Estimates for ideal, clean interfaces

Q: What does ML-r2SCAN+rVV10 give for the GdInO3 (10-10)/BaSnO3 (100) interface?
A: The work of separation is 1.83 J/m².

Task: estimate the ML-r2SCAN+rVV10 result for the cubic NbN (100)/TiW (100) [bcc (100)] interface.
Answer: work of separation 5.45 J/m²

Q: What does ML-r2SCAN+rVV10 give for the YbPd (110)/SiC (110) [F-43m] interface (remark: this method failed a lab check: work of separation)?
A: The work of separation is 2.48 J/m².

Task: estimate the ML-r2SCAN+rVV10 result for the HfB2 (10-11)/Au (110) interface.
Answer: work of separation 2.85 J/m²

Task: estimate the ML-r2SCAN+rVV10 result for the Ta2GaC (0001)/CaWO4 (101) interface (remark: this method failed a lab check: work of separation).
Answer: work of separation 1.05 J/m²

Task: estimate the ML-r2SCAN+rVV10 result for P4/mmm CoPt(001) on R-3m Sb2Te3(0001) (remark: this method failed a lab check: work of separation).
Answer: work of separation 2.23 J/m²

Q: What does ML-r2SCAN+rVV10 give for the Cu3Au (111)/α-W (111) interface?
A: The work of separation is 3.78 J/m².

Task: estimate the ML-r2SCAN+rVV10 result for the TiGe2 (111)/AlTi4N3 (0001) interface.
Answer: work of separation 3.84 J/m²

Q: What does ML-r2SCAN+rVV10 give for the hexagonal MoS2 (0001)/Ba4Sb2O (001) interface?
A: The work of separation is 0.49 J/m².

Q: What does ML-r2SCAN+rVV10 give for the B13C2 (0001)/PdHg (110) interface?
A: The work of separation is 2.37 J/m².

Q: What does ML-r2SCAN+rVV10 give for Fm-3m Ni(100) on I-43d Cu15Si4(100)?
A: The work of separation is 4 J/m².

Q: What does ML-r2SCAN+rVV10 give for the MnSb (10-11)/Ag2BaGeS4 (100) interface (remark: this method failed a lab check: work of separation)?
A: The work of separation is 0.97 J/m².